At the ML-r2SCAN level, IrLiNi2O6 in P21/c shows an estimated energy band gap of 0.0 eV.